Estimated by a model fitted to DFT

{"formula": "polar orthorhombic HfO2", "case": "Lu on Hf's site next to Ti on Hf's site", "xc": "ML-estimated HSE06", "energy gain upon Lu_Hf(-1) + Ti_Hf(-1) → Lu_Hf–Ti_Hf(-2) [eV]": -0.11}
{"formula": "4H-SiC", "case": "nearest-neighbour pair of an extra Cr atom between lattice sites and P on the Si sublattice", "xc": "ML-HSE06", "binding energy (positive if they attract) (P_Si(+1) + Cr_i(+1) → P_Si–Cr_i(+2)) [eV]": -0.33}